Estimates, from a fitted model

ML-estimated band gap [eV]
Ca12 O7 Sb7 Tm1 1.1
Ag2H12C3O3Cl2P6 3.8
Mg0.03Ba0.97O 4.2
In3CoTeO9 2.4
Hg1 I4 Rb2 (P21, no. 4) 2.9
CsCe2Cu0.7K0.3Se4 1.8
Sr2Cu0.75TeNi0.25O6 2.8
Br4 Pd1 Tl2 1.4
Sr2Ni0.86Zn0.14TeO6 3.9
As2 Bi2 Se5 0.67
Ag2 Au4 S3 1.9
Cs4Pb0.96Pd0.04Cl6 3.5
Br2 Ge1 Pr2 0.42
CuCSNI0.008Cl0.002 3.9
AsO0.2S0.8 2.2
Ba1 Bi5 O9 Rb1 2.6